BiSb3Te6 (R-3m), interstitial H by an ML model of the study of a defect (r²SCAN+rVV10, against HSE06's band edges) (remark: further charges may be stable) → defect formation energy E_f (E_F at midgap, most favorable chemical potentials) 1.69 eV
Sr2Si5N8 (Pmn21), Fe dopant on a Si site by an ML model of the study of a defect (r²SCAN, against HSE06's band edges) (remark: further charges may be stable) → defect formation energy E_f (E_F at midgap, most favorable chemical potentials) 1.58 eV
Ga2Cu2TeS3 (C2), F dopant on a S site, under the most favorable growth conditions for the defect by ML-r²SCAN with HSE06 band edges (remark: further charges may be stable) → formation energy with the Fermi level at midgap 1.45 eV
Cr9Cd3S16 (P-4m2), P dopant on a Cr site, under the most favorable growth conditions for the defect by ML-r²SCAN+rVV10 with HSE06 band edges (remark: further charges may be stable) → formation energy with the Fermi level at midgap 1.54 eV
LiNbO3 (R3c), Nb vacancy, in the growth that favours it most by ML-r²SCAN with HSE06 band edges (remark: further charges may be stable) → formation energy with the Fermi level at midgap 5.18 eV
CdCu2SiTe4 (Cc), Te vacancy defect, under the most favorable growth conditions for the defect by ML-r²SCAN+rVV10 with HSE06 band edges (remark: further charges may be stable) → formation energy with the Fermi level at midgap 2.21 eV
NiCs2Te2 (Pbam), Te vacancy defect, under the most favorable growth conditions for the defect by ML-r²SCAN+rVV10 with HSE06 band edges (remark: further charges may be stable) → formation energy with the Fermi level at midgap 1.68 eV
Co2TaScSb2 (I-42d), Sn dopant on a Co site by an ML model of the study of a defect (r²SCAN, against HSE06's band edges) (remark: further charges may be stable) → defect formation energy E_f (E_F at midgap, most favorable chemical potentials) 2.53 eV
In2(CN2)3 (R-3c), interstitial Ni by an ML model of the study of a defect (r²SCAN, against HSE06's band edges) (remark: further charges may be stable) → defect formation energy E_f (E_F at midgap, most favorable chemical potentials) 1.41 eV
Hf2BaO5 (C2/m), K dopant on a Ba site, under the most favorable growth conditions for the defect by ML-r²SCAN with HSE06 band edges (remark: further charges may be stable) → formation energy with the Fermi level at midgap -0.75 eV
Mg2Cd3Se5 (I-4m2), P on Se's site by an ML model of the study of a defect (r²SCAN+rVV10, against HSE06's band edges, with one trapped carrier's self-interaction removed) (remark: further charges may be stable) → defect formation energy E_f (E_F at midgap, most favorable chemical potentials) 1.10 eV
CuZn2SbS4 (I-4), interstitial H by an ML model of the study of a defect (r²SCAN, against HSE06's band edges) (remark: further charges may be stable) → defect formation energy E_f (E_F at midgap, most favorable chemical potentials) 1.47 eV
Co15Zn8LuS32 (R3m), Co-on-S antisite defect, under the most favorable growth conditions for the defect by ML-r²SCAN with HSE06 band edges (remark: further charges may be stable) → formation energy with the Fermi level at midgap 2.49 eV
TiSr2O4 (I4/mmm), Al dopant on a Ti site, under the most favorable growth conditions for the defect by ML-r²SCAN with HSE06 band edges (remark: further charges may be stable) → formation energy with the Fermi level at midgap -0.26 eV
CdZnSi2P4 (I-4), Cr on Si's site by an ML model of the study of a defect (r²SCAN, against HSE06's band edges) (remark: further charges may be stable) → defect formation energy E_f (E_F at midgap, most favorable chemical potentials) 1.32 eV
MgCs2Po2 (Ibam), Al dopant on a Mg site, under the most favorable growth conditions for the defect by ML-r²SCAN with HSE06 band edges (remark: further charges may be stable) → formation energy with the Fermi level at midgap 0.02 eV